| crystal | theory | remark | zero-frequency dielectric constant |
|---|---|---|---|
| melt-quenched amorphous Zr–Hf–Lu–O–N (23.2 at.% Zr, 10.2 at.% Hf, 5.9 at.% Lu, 31 at.% O and 29.8 at.% N) | ML-r²SCAN | a learned potential made the glass | 26.5 |
| amorphous Si54Mg35Al11 oxide | ML-r²SCAN | a learned potential made the glass | 6.36 |
| amorphous As79P21 oxynitride with 40% N | ML-r²SCAN | a learned potential made the glass | 10.4 |
| melt-quenched amorphous In–Ga–Zr–O (20.3 at.% In, 14.1 at.% Ga, 4.7 at.% Zr and 60.9 at.% O) | ML-r²SCAN | a learned potential made the glass | 15.5 |
| melt-quenched amorphous La–Mg–Sr–O–N (41.4 at.% La, 6 at.% Mg, 2.5 at.% Sr, 9 at.% O and 41.1 at.% N) | ML-r²SCAN | a learned potential made the glass | 26.9 |
| amorphous Cu44Hf40Mg16 oxide | ML-r²SCAN | a learned potential made the glass | 16.6 |
| amorphous Si72Na17B11 oxide | ML-r²SCAN | a learned potential made the glass | 4.63 |
| melt-quenched amorphous Hf–Y–O–N (25.8 at.% Hf, 13.9 at.% Y, 36.2 at.% O and 24.1 at.% N) | ML-r²SCAN | a learned potential made the glass | 22.3 |
| melt-quenched amorphous Hf–Sc–Si–O (18.9 at.% Hf, 13.5 at.% Sc, 3.2 at.% Si and 64.4 at.% O) | ML-r²SCAN | a learned potential made the glass | 17.9 |
| amorphous Ge23Se17S60 | ML-r²SCAN | a learned potential made the glass | 5.78 |
| melt-quenched amorphous GeSbTeSe (atomic ratio Ge:Sb:Te:Se = 12:42:19:27) | ML-r²SCAN | a learned potential made the glass | 34.2 |
| amorphous Si27Sb17Ge56 | ML-r²SCAN | a learned potential made the glass | 21.8 |
| melt-quenched amorphous Al–Zn–Sn–O (20.4 at.% Al, 10 at.% Zn, 9.6 at.% Sn and 59.9 at.% O) | ML-r²SCAN | a learned potential made the glass | 11.3 |
| amorphous Ta85Mo15 oxide | ML-r²SCAN | a learned potential made the glass | 19.2 |
| amorphous Si50Mg38Co12 oxide | ML-r²SCAN | a learned potential made the glass | 7.03 |
| melt-quenched amorphous Sn–Zn–Si–O (15.2 at.% Sn, 13.6 at.% Zn, 9.1 at.% Si and 62.1 at.% O) | ML-r²SCAN | a learned potential made the glass | 11.4 |
| amorphous Zn49Se45W6 oxide | ML-r²SCAN | a learned potential made the glass | 10.4 |
| melt-quenched amorphous Si–Ge–Al–O (20.8 at.% Si, 8.5 at.% Ge, 4.8 at.% Al and 65.9 at.% O) | ML-r²SCAN | a learned potential made the glass | 4.55 |
| melt-quenched amorphous TeH (atomic ratio Te:H = 81:19) | ML-r²SCAN | a learned potential made the glass | 32.1 |
| melt-quenched amorphous Mg31Sr19O50 | ML-r²SCAN | a learned potential made the glass | 11.9 |
| melt-quenched amorphous GaNbSe (atomic ratio Ga:Nb:Se = 36:11:53) | ML-r²SCAN | a learned potential made the glass | 13.3 |
| melt-quenched amorphous Si26.4Al4.2La4.2O65.3 | ML-r²SCAN | a learned potential made the glass | 6.09 |
| melt-quenched amorphous GeTeSe (atomic ratio Ge:Te:Se = 9:58:33) | ML-r²SCAN | a learned potential made the glass | 24.0 |
| amorphous Ge46Sn27Ga27 oxide | ML-r²SCAN | a learned potential made the glass | 10.3 |
| amorphous W42Te26Se27S5 | ML-r²SCAN | a learned potential made the glass | 16.3 |
| amorphous Sn52La36S12 oxide | ML-r²SCAN | a learned potential made the glass | 16.4 |
| amorphous Sb8In11Ge6Se75 | ML-r²SCAN | a learned potential made the glass | 15.1 |
| melt-quenched amorphous Ge21.7Hf11.7O66.7 | ML-r²SCAN | a learned potential made the glass | 10.0 |
| melt-quenched amorphous Ti–Al–Y–Hf–O (13.4 at.% Ti, 8.7 at.% Al, 7.9 at.% Y, 6.1 at.% Hf and 63.9 at.% O) | ML-r²SCAN | a learned potential made the glass | 19.4 |
| melt-quenched amorphous BiInGe (atomic ratio Bi:In:Ge = 34:19:47) | ML-r²SCAN | a learned potential made the glass | 31.5 |
| melt-quenched amorphous Zn–Mg–In–Sn–O (22 at.% Zn, 12.4 at.% Mg, 5.9 at.% In, 5.5 at.% Sn and 54.2 at.% O) | ML-r²SCAN | a learned potential made the glass | 12.9 |
| melt-quenched amorphous Ta–O–N (32.9 at.% Ta, 36.9 at.% O and 30.2 at.% N) | ML-r²SCAN | a learned potential made the glass | 25.6 |